Task: estimate the ML-r2SCAN+rVV10 with HSE06 band edges result for I4/mcm TiSb2(101) on Fm-3m NaBr(100) (remark: this method failed a lab check).
Answer: electron barrier 1.94 eV

Task: estimate the ML-r2SCAN+rVV10 with HSE06 band edges result for a cubic MgPd(110) contact to cubic PbPo(110), fit 2 (remark: this method failed a lab check).
Answer: electron barrier -0.31 eV

Task: estimate the ML-r2SCAN+rVV10 with HSE06 band edges result for a trigonal Ti₆O(0001) contact to orthorhombic Na₂PtO₂(011) (remark: this method failed a lab check).
Answer: electron barrier 0.95 eV

Q: What does ML-r2SCAN+rVV10 with HSE06 band edges give for Fm-3m Cu(111) on Pbam Pb3O4(110) (remark: this method failed a lab check)?
A: The electron barrier is 0.24 eV.

Task: estimate the ML-r2SCAN+rVV10 with HSE06 band edges result for a W(111) [Pm-3n] contact to orthorhombic Ca₂Sn(100) (remark: this method failed a lab check).
Answer: electron barrier 0.13 eV

Task: estimate the ML-r2SCAN+rVV10 with HSE06 band edges result for a cubic NbN(100) contact to cubic NaI(100) (remark: this method failed a lab check).
Answer: electron barrier 0.97 eV

Q: What does ML-r2SCAN+rVV10 with HSE06 band edges give for a trigonal Sc₂C(10-10) contact to cubic PbTiO₃(100) (remark: this method failed a lab check)?
A: The electron barrier is 0.11 eV.

Q: What does ML-r2SCAN+rVV10 with HSE06 band edges give for an orthorhombic SrNbO₃(100) contact to tetragonal Si₃Ge(112) [diamond structure (110)] (remark: this method failed a lab check)?
A: The electron barrier is 0.52 eV.